1. Mg2PCl (space group R-3m): ML-r²SCAN+rVV10 predicted gap slope with log volume 0.80 eV